Surrogate-model predictions

| Crystal | Method | Remark | Work of separation [J/m²] |
|---|---|---|---|
| tetragonal ZrH2 (101)/cubic K2PtCl6 (111) junction | ML-estimated r²SCAN+rVV10 | this method failed a lab check: work of separation | 1.2 |
| α-Li3N (11-20)/cubic PbS (100) junction | ML-estimated r²SCAN+rVV10 | - | 1.5 |